Predictions of a model fitted to DFT for real and hypothetical materials (not calculations):

- amorphous hafnium silicon oxynitride (Si/(Hf+Si) = 0.1, N/(N+O) = 0.22): ML-r2SCAN+rVV10 (remark: a learned potential made the glass) formation energy per atom (E_form) -3.18 eV per atom
- Fe₀.₇₃P₀.₁₄Si₀.₁Ta₀.₀₃ amorphous alloy: ML-r2SCAN meta-GGA (remark: a learned potential made the glass) formation energy per atom (E_form) -0.12 eV per atom
- amorphous H83B17 oxynitride with 80% N: ML-r2SCAN+rVV10 (remark: a learned potential made the glass) formation energy per atom (E_form) -1.08 eV per atom
- a-Al₀.₇Te₀.₁₅Y₀.₁₅O₁.₅₇: ML-r2SCAN+rVV10 (remark: a learned potential made the glass) formation energy per atom (E_form) -2.98 eV per atom
- amorphous Cu31Si25Sc24Al20 oxide: ML-r2SCAN+rVV10 (remark: a learned potential made the glass) formation energy per atom (E_form) -2.83 eV per atom
- a-Te₀.₆₄Al₀.₃Se₀.₀₆: ML-r2SCAN+rVV10 (remark: a learned potential made the glass) formation energy per atom (E_form) -0.30 eV per atom
- amorphous B$_2$O$_3$-Al$_2$O$_3$-TiO$_2$ (27.1 mol% Al$_2$O$_3$ and 13.1 mol% TiO$_2$, balance B$_2$O$_3$): ML-r2SCAN+rVV10 (remark: a learned potential made the glass) formation energy per atom (E_form) -2.76 eV per atom
- a-Zr₀.₄₅Bi₀.₃₅Nb₀.₂O₁.₉₃: ML-r2SCAN+rVV10 (remark: a learned potential made the glass) formation energy per atom (E_form) -2.77 eV per atom
- a-Si₀.₆Nb₀.₂₅Ga₀.₁₅: ML-r2SCAN+rVV10 (remark: a learned potential made the glass) formation energy per atom (E_form) -0.02 eV per atom
- amorphous zirconium aluminum oxynitride (Al/(Zr+Al) = 0.17, N/(N+O) = 0.13): ML-r2SCAN+rVV10 (remark: a learned potential made the glass) formation energy per atom (E_form) -3.31 eV per atom
- amorphous As6Se73Te21: ML-r2SCAN+rVV10 (remark: a learned potential made the glass) formation energy per atom (E_form) 0.09 eV per atom
- Co₀.₉₄P₀.₀₃B₀.₀₃ amorphous alloy: ML-r2SCAN meta-GGA (remark: a learned potential made the glass) formation energy per atom (E_form) 0.08 eV per atom
- amorphous Au65Mo35 oxide: ML-r2SCAN+rVV10 (remark: a learned potential made the glass) formation energy per atom (E_form) -1.41 eV per atom
- a-Zr₀.₉₄Pb₀.₀₆O₁.₉₄: ML-r2SCAN+rVV10 (remark: a learned potential made the glass) formation energy per atom (E_form) -3.57 eV per atom
- amorphous Si10Se46Ag44: ML-r2SCAN+rVV10 (remark: a learned potential made the glass) formation energy per atom (E_form) -0.17 eV per atom
- a-Mg₀.₅₈Zr₀.₄₂O₁.₄₂: ML-r2SCAN+rVV10 (remark: a learned potential made the glass) formation energy per atom (E_form) -3.28 eV per atom
- amorphous Au54Al19Ta18Zr9 oxide: ML-r2SCAN+rVV10 (remark: a learned potential made the glass) formation energy per atom (E_form) -2.10 eV per atom
- a-B₀.₄₄Cu₀.₂₈Zr₀.₂₁C₀.₀₇ (2.467 g/cm3): ML-r2SCAN+rVV10 (remark: a learned potential made the glass) formation energy per atom (E_form) -0.10 eV per atom
- Zr-B amorphous alloy (25 at.% B, balance Zr, 2.063 g/cm3): ML-r2SCAN+rVV10 (remark: a learned potential made the glass) formation energy per atom (E_form) -0.09 eV per atom
- amorphous Y37Al36Co27 oxide: ML-r2SCAN+rVV10 (remark: a learned potential made the glass) formation energy per atom (E_form) -3.16 eV per atom
- amorphous In34Se66: ML-r2SCAN+rVV10 (remark: a learned potential made the glass) formation energy per atom (E_form) -0.50 eV per atom
- a-Ti₀.₄₅Si₀.₂₂Ba₀.₁₈Bi₀.₁₅O₁.₇₅: ML-r2SCAN+rVV10 (remark: a learned potential made the glass) formation energy per atom (E_form) -3.03 eV per atom
- W-Cu amorphous alloy (40 at.% Cu, balance W): ML-r2SCAN meta-GGA (remark: a learned potential made the glass) formation energy per atom (E_form) 0.43 eV per atom
- a-Mg₀.₄₁Si₀.₂₃Al₀.₂₄Na₀.₁₂O₁.₂₉: ML-r2SCAN+rVV10 (remark: a learned potential made the glass) formation energy per atom (E_form) -2.98 eV per atom
- a-Zn₀.₆₈In₀.₂₁Al₀.₁₁O₁.₁₆: ML-r2SCAN+rVV10 (remark: a learned potential made the glass) formation energy per atom (E_form) -1.80 eV per atom
- a-Fe₀.₄₉B₀.₃₉H₀.₁₂ (2.411 g/cm3): ML-r2SCAN+rVV10 (remark: a learned potential made the glass) formation energy per atom (E_form) 0.21 eV per atom
- a-Ni₀.₄₄Si₀.₃₃H₀.₂₃ (1.862 g/cm3): ML-r2SCAN+rVV10 (remark: a learned potential made the glass) formation energy per atom (E_form) -0.12 eV per atom
- a-Zn₀.₇₃In₀.₁₆Ga₀.₀₉Sn₀.₀₂O₁.₁₅: ML-r2SCAN+rVV10 (remark: a learned potential made the glass) formation energy per atom (E_form) -1.64 eV per atom
- Zr₀.₄Co₀.₃₆B₀.₁₈W₀.₀₆ amorphous alloy: ML-r2SCAN meta-GGA (remark: a learned potential made the glass) formation energy per atom (E_form) -0.16 eV per atom
- Zr₀.₆₆P₀.₂Nb₀.₁₄ amorphous alloy: ML-r2SCAN meta-GGA (remark: a learned potential made the glass) formation energy per atom (E_form) -0.52 eV per atom
- a-Se₀.₆₉As₀.₂₅S₀.₀₆: ML-r2SCAN+rVV10 (remark: a learned potential made the glass) formation energy per atom (E_form) 0.02 eV per atom
- a-Si₀.₃₅In₀.₃₂Sn₀.₂₂Zn₀.₁₁O₁.₇₃: ML-r2SCAN+rVV10 (remark: a learned potential made the glass) formation energy per atom (E_form) -2.18 eV per atom